Machine-learning estimates, not calculations

At the estimated HSE06 level, a complex of substitutional yttrium on the silicon sublattice and a Li_i interstitial in alpha-quartz SiO2 (space group P3221) (remark: shallow levels aren't counted) shows an energy of the 0/-2 transition above the valence band top of 7.44 eV.

At the ML-HSE06 level, As on O's site next to Cu on Al's site in θ-Al2O3 (remark: shallow levels aren't counted) shows a thermodynamic +3/+2 level above the valence band of 0.9 eV.

According to estimated HSE06, Mg on C's site next to Se on C's site in C (space group Fd-3m) (remark: shallow levels aren't counted) has a ε(+2/+1) referenced to the valence band edge of 0.68 eV.

According to estimated HSE06, the Na_Ge-H_i complex in rutile GeO2 (remark: shallow levels aren't counted) has a thermodynamic charge transition level (0/-1) from the valence band of 1.05 eV.

According to estimated HSE06, the nearest-neighbour pair of a single La atom replacing Zr and the Si_Zr substitutional defect in Hf0.5Zr0.5O2 in hafnia's polar orthorhombic form, with Hf and Zr in alternate (001) planes (remark: shallow levels aren't counted) has a transition level above valence band (+1/0) of 0.71 eV.

At the estimated HSE06 level, the Ag_Si-C_Si complex in 4H-SiC (space group P63mc) (remark: shallow levels aren't counted) shows a 0/-1 charge-state transition energy above the VBM of 1.02 eV.

According to ML-predicted HSE06, substitutional Te on the Ge site immediately neighbouring a single Ge vacancy in diamond-cubic Ge (remark: shallow levels aren't counted) has a transition level above valence band (-1/-2) of 0.43 eV.

According to ML-predicted HSE06, the O_Si-Li_i complex in silicon (remark: shallow levels aren't counted) has a location of ε(0/-1) above the valence band edge of 1.03 eV.

At the ML-estimated HSE06 level, a missing O atom beside Re substituting for Hf in monoclinic HfO2 (space group P21/c) (remark: shallow levels aren't counted) shows a thermodynamic +3/+2 level above the valence band of 3.02 eV.

According to surrogate HSE06, a nearest-neighbor pair of Ta on the Ga site and I on the As site in zinc-blende GaAs (remark: shallow levels aren't counted) has a +3/+2 charge-state transition energy above the VBM of 0.04 eV.

According to ML-HSE06, Nb at a site normally held by Al paired with the O vacancy at nearest-neighbour distance in rhombohedral LaAlO3 (space group R-3c) (remark: shallow levels aren't counted) has a +2/+1 thermodynamic level (from VBM) of 3.62 eV.

According to ML-predicted HSE06, a complex of nitrogen at a gallium site and tantalum on the gallium site in wurtzite GaN (space group P63mc) (remark: shallow levels aren't counted) has an energy of the +1/0 transition above the valence band top of 2.49 eV.